A fitted model's guesses for known or invented materials.

1. Fe (110) in contact with KBr (001) (rock salt structure): ML-r2SCAN+rVV10 with HSE06 band edges electron barrier 1.86 eV
2. K(110) on GeO2(110) (rutile structure): ML-r2SCAN+rVV10 with HSE06 band edges electron barrier 0.06 eV
3. Ir (001) in contact with LiCl (110) (rock salt structure): ML-r2SCAN+rVV10 with HSE06 band edges electron barrier 4.06 eV
4. Zn (0001) in contact with CaCO3 (10−14) (calcite structure): ML-r2SCAN+rVV10 with HSE06 band edges electron barrier 3.49 eV
5. Sn (100) in contact with Zr-terminated CaZrO3 (010) (orthorhombic perovskite structure): ML-r2SCAN+rVV10 with HSE06 band edges electron barrier 2.00 eV
6. Sn (100) in contact with AlF3 (11−20) (rhombohedral trifluoride structure): ML-r2SCAN+rVV10 with HSE06 band edges electron barrier 1.35 eV
7. W(110) on Pb-ended PbTiO3(100) (tetragonal perovskite structure): ML-r2SCAN+rVV10 with HSE06 band edges electron barrier 0.67 eV
8. Nb (110) in contact with BeO (11−20) (wurtzite structure): ML-r2SCAN+rVV10 with HSE06 band edges electron barrier 4.72 eV
9. Sb(0001) on ZrO2(110) (polar orthorhombic hafnia structure): ML-r2SCAN+rVV10 with HSE06 band edges electron barrier 2.85 eV
10. Fe (110) in contact with Si2N2O (010) (sinoite structure): ML-r2SCAN+rVV10 with HSE06 band edges electron barrier 3.90 eV
11. Sb (0001) in contact with LaAlO3 (10−10) (rhombohedral perovskite structure): ML-r2SCAN+rVV10 with HSE06 band edges electron barrier 2.23 eV
12. CuZn (110) in contact with Li2O (110) (antifluorite structure): ML-r2SCAN+rVV10 with HSE06 band edges electron barrier 3.58 eV
13. Ti(0001) on InTaO4(−111) (wolframite structure): ML-r2SCAN+rVV10 with HSE06 band edges electron barrier 1.23 eV
14. Ag(111) on SiO2(101) (α-cristobalite structure): ML-r2SCAN+rVV10 with HSE06 band edges electron barrier 3.64 eV
15. Ru (0001) in contact with Mg-terminated KMgF3 (001) (cubic perovskite structure): ML-r2SCAN+rVV10 with HSE06 band edges electron barrier 4.68 eV
16. RuAl(110) on GeO2(0001) (quartz structure): ML-r2SCAN+rVV10 with HSE06 band edges electron barrier 0.49 eV
17. CuAu (101) in contact with Hf-terminated SrHfO3 (101) (orthorhombic perovskite structure): ML-r2SCAN+rVV10 with HSE06 band edges electron barrier 2.90 eV
18. Bi(0001) on SiO2(001) (α-cristobalite structure): ML-r2SCAN+rVV10 with HSE06 band edges electron barrier 3.04 eV
19. CuPd (110) in contact with MgO (001) (rock salt structure): ML-r2SCAN+rVV10 with HSE06 band edges electron barrier 3.85 eV
20. Sn (100) in contact with LiTaO3 (10−10) (lithium niobate structure): ML-r2SCAN+rVV10 with HSE06 band edges electron barrier 1.10 eV
21. Nb (110) in contact with BaO-terminated BaZrO3 (001) (cubic perovskite structure): ML-r2SCAN+rVV10 with HSE06 band edges electron barrier 0.55 eV
22. Sn (100) in contact with CaTiO3 (100) (orthorhombic perovskite structure): ML-r2SCAN+rVV10 with HSE06 band edges electron barrier 0.15 eV
23. CuZn (110) in contact with SnO2 (101) (rutile structure): ML-r2SCAN+rVV10 with HSE06 band edges electron barrier -0.08 eV
24. Sr (001) in contact with SrMoO4 (001) (scheelite structure): ML-r2SCAN+rVV10 with HSE06 band edges electron barrier 0.37 eV